{"compound": "Na₂Se(111) with an YH₂(110) overlayer", "method": "ML-r²SCAN+rVV10 with HSE06 band edges", "remark": "this method failed a lab check", "Schottky barrier height for electrons [eV]": 0.0}
{"compound": "I4/mmm In(001) on Ia-3 La2O3(110)", "method": "ML-r²SCAN+rVV10 with HSE06 band edges", "remark": "this method failed a lab check", "Schottky barrier height for electrons [eV]": 1.5}
{"compound": "Pm-3m NdZn(110) on P-4m2 InGaP2(100) [zincblende (110)]", "method": "ML-r²SCAN+rVV10 with HSE06 band edges", "remark": "this method failed a lab check; 4f levels left out", "Schottky barrier height for electrons [eV]": 0.7}
{"compound": "P6/mmm LaGa2(10-11) on I4/mmm La2O2Te(101), fit 2", "method": "ML-r²SCAN+rVV10 with HSE06 band edges", "remark": "this method failed a lab check", "Schottky barrier height for electrons [eV]": 1.2}
{"compound": "CaZrO₃(010) with a LaTe(100) overlayer", "method": "ML-r²SCAN+rVV10 with HSE06 band edges", "remark": "this method failed a lab check", "Schottky barrier height for electrons [eV]": 0.7}
{"compound": "InGaP₂(112) [zincblende (110)] with a hexagonal C(0001) overlayer", "method": "ML-r²SCAN+rVV10 with HSE06 band edges", "remark": "this method failed a lab check", "Schottky barrier height for electrons [eV]": 0.8}
{"compound": "InS(010) with a Nb(110) overlayer, coincidence cell 3", "method": "ML-r²SCAN+rVV10 with HSE06 band edges", "remark": "this method failed a lab check", "Schottky barrier height for electrons [eV]": 0.7}
{"compound": "ZnAl₂S₄(100) with a LaRh₂(100) overlayer", "method": "ML-r²SCAN+rVV10 with HSE06 band edges", "remark": "this method failed a lab check", "Schottky barrier height for electrons [eV]": 0.9}
{"compound": "AuBr(001) with a Pt(110) overlayer", "method": "ML-r²SCAN+rVV10 with HSE06 band edges", "remark": "this method failed a lab check", "Schottky barrier height for electrons [eV]": 1.6}
{"compound": "AgInS₂(101) with a NdZn(110) overlayer", "method": "ML-r²SCAN+rVV10 with HSE06 band edges", "remark": "this method failed a lab check; 4f levels left out", "Schottky barrier height for electrons [eV]": -0.1}
{"compound": "CsPbF₃(100) with a ZrSi₂(010) overlayer", "method": "ML-r²SCAN+rVV10 with HSE06 band edges", "remark": "this method failed a lab check", "Schottky barrier height for electrons [eV]": 1.1}
{"compound": "Ba₂ZrS₄(001) with a Pd₇Se₄(010) overlayer", "method": "ML-r²SCAN+rVV10 with HSE06 band edges", "remark": "this method failed a lab check", "Schottky barrier height for electrons [eV]": -0.1}
{"compound": "Nd₂S₃(100) with a V₈N(110) overlayer", "method": "ML-r²SCAN+rVV10 with HSE06 band edges", "remark": "this method failed a lab check; 4f levels left out", "Schottky barrier height for electrons [eV]": -0.4}
{"compound": "RuP₂(001) with a Mg(0001) overlayer", "method": "ML-r²SCAN+rVV10 with HSE06 band edges", "remark": "this method failed a lab check", "Schottky barrier height for electrons [eV]": 0.5}
{"compound": "Ba₂HfS₄(001) with a Ru₅Si₃(010) overlayer", "method": "ML-r²SCAN+rVV10 with HSE06 band edges", "remark": "this method failed a lab check", "Schottky barrier height for electrons [eV]": -0.6}
{"compound": "InGaSb₂(100) [zincblende (110)] with a Nb₄O₅(100) overlayer", "method": "ML-r²SCAN+rVV10 with HSE06 band edges", "remark": "this method failed a lab check", "Schottky barrier height for electrons [eV]": -0.1}